Machine-learning estimates, not calculations

Compound	Space group	System	Theory	Remark	Result
zinc-blende ZnTe	-	first-neighbour pair formed by As on the Zn sublattice and the Mo-on-Zn substitution	surrogate HSE06	-	binding energy of the complex formed via As_Zn(0) + Mo_Zn(0) → As_Zn–Mo_Zn(0) 0.23 eV
bixbyite In2O3	-	vacancy on the In sublattice as a nearest neighbour of one Ga atom in place of a host In atom	ML-predicted HSE06	-	defect-pair binding energy for Ga_In(0) + v_In(+2) → Ga_In–v_In(+2) 0.45 eV
YF3	Pnma	+3 state of As in interstitial configuration, orthorhombic	surrogate r2SCAN	-	diffusion barrier 1.7 eV
HfZrO4	Pc	indium replacing a hafnium atom paired with tantalum at a zirconium site, an ordered alloy	ML-estimated HSE06	shallow levels aren't counted	E(-4/-5) − E_VBM 5.58 eV
zinc-blende SiGe	-	Re occupying one Si site immediately neighbouring a vacancy left by a missing Si atom, an ordered alloy	ML-HSE06	-	binding energy (Fermi level at mid-gap) 1.01 eV
rutile GeO2	-	arsenic atom occupying a germanium site next to a S_O substitution	ML-predicted HSE06	-	pair binding energy for a Fermi level at the valence band's top -1.1 eV
AlAs	F-43m	Se migration by the vacancy mechanism, zinc-blende, on As's site, paired with a vacancy of As, charge -2	estimated r2SCAN	-	long-range migration barrier 3.39 eV
4H-SiC	-	Ta on the Si sublattice and an interstitial C atom side by side	ML-predicted HSE06	shallow levels aren't counted	ε(+2/+1) above the valence band maximum 0.74 eV
alpha-quartz SiO2	-	nearest-neighbour configuration of the F interstitial and Fe at an interstitial site	ML-predicted HSE06	-	energy lowering upon pairing, F_i(-1) + Fe_i(+1) → F_i–Fe_i(0) 1.57 eV
beta-Ga2O3	-	Li on Ga's site next to interstitial Be	ML-predicted HSE06	-	energy lowering upon pairing, Li_Ga(0) + Be_i(+2) → Li_Ga–Be_i(+2) 1.14 eV
orthorhombic Si2N2O	-	nearest-neighbor pair of a Sn atom occupying a Si site and Se replacing an O atom	estimated HSE06	shallow levels aren't counted	+3/+2 level relative to the VBM 0.21 eV
InGaZnO4	P2/m	mobile interstitial Al in the +1 charge state, ordered crystalline	ML-predicted r2SCAN	-	energy barrier for diffusion (excluding formation) 1.32 eV
rhombohedral LaAlO3	R-3c	carbon on the aluminum site paired with a Mn_i interstitial	surrogate HSE06	-	defect-pair binding energy for C_Al(-1) + Mn_i(0) → C_Al–Mn_i(-1) 2.2 eV
monoclinic HfO2	P21/c	P_O-H_i pair	ML-predicted HSE06	-	binding energy (positive if they attract) (P_O(-1) + H_i(+1) → P_O–H_i(0)) 1.1 eV
h-BN	-	Al at a site normally held by B paired with a single Cl atom replacing N at nearest-neighbour distance	ML-predicted HSE06	-	binding energy of the 0 complex 2.27 eV
hexagonal La2O3	-	complex of the Li_La substitutional defect and the F_O substitutional defect at nearest-neighbour separation	estimated HSE06	shallow levels aren't counted	energy of the +1/-1 transition below the conduction band bottom 4.13 eV
sapphire (Al2O3)	-	substitutional Si on the Al sublattice beside a Sb_Al substitution	ML-predicted HSE06	-	complex binding energy, Sb_Al(0) + Si_Al(+1) → Sb_Al–Si_Al(+1) 0.25 eV
zinc-blende GaAs	F-43m	Si_Ga-Ti_Ga pair	estimated HSE06	-	binding energy (positive if they attract) (Si_Ga(+1) + Ti_Ga(+1) → Si_Ga–Ti_Ga(+2)) -0.28 eV
β-Si3N4	-	one Sc atom in place of a host Si atom paired with Ca substituting for Si at nearest-neighbour distance	ML-HSE06	shallow levels aren't counted	+1/0 charge-state transition energy above the VBM 0.28 eV
diamond cubic Si	Fd-3m	complex of substitutional Sb on the Si site and Ag at a site normally held by Si at nearest-neighbour separation	ML-estimated HSE06	shallow levels aren't counted	E(0/-1) − E_VBM 0.79 eV
cubic Y2O3	-	Fe on Y's site next to Y on O's site	ML-HSE06	shallow levels aren't counted	(0/-1) level measured from the valence band maximum 4.18 eV
rock-salt MgO	-	0 state of Mn interstitial	surrogate HSE06	-	migration barrier 0.25 eV
2H-WSe2	P63/mmc	Ge on W's site next to interstitial Ni	ML-predicted HSE06	-	binding energy when E_F lies at the valence band's top 0.34 eV
wurtzite GaN	P63mc	Mo_Ga-C_i complex	ML-estimated HSE06	shallow levels aren't counted	transition level above valence band (+1/0) 2.28 eV
monoclinic ZrO2	-	diffusing N interstitials [+1]	ML-predicted r2SCAN	-	migration barrier 2.29 eV
rutile SnO2	P42/mnm	first-neighbour pair formed by In substituting for Sn and a single Ag atom replacing Sn	estimated HSE06	shallow levels aren't counted	transition level above valence band (-3/-4) 2.55 eV
zinc-blende InP	F-43m	arsenic atom occupying an indium site paired with carbon in place of one phosphorus atom	estimated HSE06	shallow levels aren't counted	+1/0 thermodynamic level (from VBM) 0.98 eV
fcc Cu	-	Te_Cu–V_Cu complex	estimated r2SCAN	-	migration barrier 0.83 eV
C	Fd-3m	+1 state of the S interstitial, diamond-cubic	estimated r2SCAN	-	migration barrier 2.29 eV
tetragonal SrTiO3	I4/mcm	V_Sr vacancy next to interstitial Cu	ML-predicted HSE06	-	binding energy (positive if they attract) (Fermi level at the conduction band's bottom) 0.88 eV
CuAu-type InGaAs2	-	complex of a Mg_Ga substitution and Sn substituting for In, an ordered alloy	ML-HSE06	-	complex binding energy with E_F at the valence band's top 0.28 eV
GaSb	F-43m	B_Ga with a neighbouring V_Ga, q = 0, zinc-blende	ML-predicted r2SCAN	-	hopping barrier for long-range diffusion 2.23 eV